Estimates for ideal, clean interfaces

ML-estimated r2SCAN+rVV10 gives a tetragonal YSi2(001)/cubic AlAs(110) junction (remark: this method failed a lab check: work of separation) a work of separation of 1 J/m². ML-estimated r2SCAN+rVV10 predicts that In(101)/Ti2N(101) (remark: this method has passed no lab check, and failed one on pairs that react) has a work of separation of 2.5 J/m². ML-estimated r2SCAN+rVV10 gives a bcc Li(111)/hexagonal WC(10-10) junction a work of separation of 2.9 J/m². ML-estimated r2SCAN+rVV10 predicts that a cubic GeTe(100)/trigonal Te(10-10) junction has a work of separation of 0.3 J/m². ML-estimated r2SCAN+rVV10 gives P6/mmm ThNi2(10-10) on I-4 Zr3Te(101) a work of separation of 3.7 J/m². ML-estimated r2SCAN+rVV10 predicts that Pm-3m TbHg(111) on Cmmm BiTi8O7(010) has a work of separation of 2.1 J/m². ML-estimated r2SCAN+rVV10 predicts that a cubic Ca(111)/cubic SrTe(100) junction (remark: this method failed a lab check: work of separation) has a work of separation of 0.6 J/m². ML-estimated r2SCAN+rVV10 predicts that a cubic TaIr3(111)/cubic YB12(111) junction has a work of separation of 6.2 J/m². ML-estimated r2SCAN+rVV10 predicts that Zn(0001)/Y2O3(110) (remark: this method failed a lab check: a work of adhesion's change between two substrates) has a work of separation of 1.1 J/m². ML-estimated r2SCAN+rVV10 gives a γ′-Cu3Al(001)/C40 TaGe2(0001) junction a work of separation of 3.1 J/m². ML-estimated r2SCAN+rVV10 predicts that P-62m Pd2Si(10-10) on P63/mmc GaS(0001) (remark: this method failed a lab check: work of separation) has a work of separation of 0.8 J/m². ML-estimated r2SCAN+rVV10 predicts that Ni(001)/quartz-structured GeO2(0001) (remark: this method failed a lab check: a work of adhesion's change between two substrates) has a work of separation of 0.6 J/m². ML-estimated r2SCAN+rVV10 predicts that an orthorhombic Y3Ge4(001)/cubic Cu3NbS4(110) junction (remark: this method failed a lab check: work of separation) has a work of separation of 1.5 J/m². ML-estimated r2SCAN+rVV10 gives I-4 Ni3P(110) on Pm-3m PrHg(110) a work of separation of 2.5 J/m². ML-estimated r2SCAN+rVV10 gives a fcc Ag(100)/rhombohedral Y2C(10-14) junction a work of separation of 1.8 J/m². ML-estimated r2SCAN+rVV10 predicts that a fcc Co(111)/tetragonal GeO2(100) junction (remark: this method failed a lab check: work of separation) has a work of separation of 1.3 J/m². ML-estimated r2SCAN+rVV10 gives a Heusler Co2FeGa(100)/CsCl-type PrCd(110) junction a work of separation of 3 J/m². ML-estimated r2SCAN+rVV10 predicts that a hexagonal Ti2GaC(0001)/cubic ZrRh3(100) junction has a work of separation of 5.7 J/m². ML-estimated r2SCAN+rVV10 gives Fm-3m LuS(100) on F-43m InP(100) (remark: this method failed a lab check: work of separation) a work of separation of 1.4 J/m². ML-estimated r2SCAN+rVV10 predicts that Pnnm PtGe2(110) on Pm-3m Ni3Si(110) has a work of separation of 3.6 J/m². ML-estimated r2SCAN+rVV10 predicts that a cubic Nb3Sn(110)/orthorhombic SrSn(010) junction has a work of separation of 1.6 J/m². ML-estimated r2SCAN+rVV10 gives Cmcm CaTi2O4(001) on F-43m InSb(111)A (remark: this method failed a lab check: work of separation) a work of separation of 1.1 J/m². ML-estimated r2SCAN+rVV10 gives an orthorhombic MgGeN2(010)/scheelite-type CaZnF4(001) junction a work of separation of 2.1 J/m². ML-estimated r2SCAN+rVV10 predicts that a hcp Os(0001)/orthorhombic Co2Si(001) junction has a work of separation of 4.9 J/m². ML-estimated r2SCAN+rVV10 gives a hexagonal Hf2S(0001)/orthorhombic TlF(100) junction (remark: this method failed a lab check: work of separation) a work of separation of 0.9 J/m². ML-estimated r2SCAN+rVV10 predicts that Ir(111)/Pd2Si(10−11) (remark: this method has passed no lab check, and failed one on pairs that react) has a work of separation of 3.4 J/m². ML-estimated r2SCAN+rVV10 predicts that a rhombohedral Bi(01-15)/rhombohedral YOF(0001) junction (remark: this method failed a lab check: work of separation) has a work of separation of 0.2 J/m². ML-estimated r2SCAN+rVV10 gives a cubic SrMg(110)/AlB2-type YSi2(11-20) junction a work of separation of 1.4 J/m². ML-estimated r2SCAN+rVV10 predicts that P63/mmc Ru(10-11) on R3m NiS(10-11) has a work of separation of 3.5 J/m². ML-estimated r2SCAN+rVV10 gives Ce(001)/WO2(111) (remark: this method has passed no lab check, and failed one on pairs that react) a work of separation of 2.6 J/m². ML-estimated r2SCAN+rVV10 gives a tetragonal Sn(110)/C40 NbGe2(0001) junction a work of separation of 1.9 J/m². ML-estimated r2SCAN+rVV10 gives a cubic PtAl(100)/orthorhombic SrSi6N8(100) junction (remark: this method failed a lab check: work of separation) a work of separation of 2.6 J/m².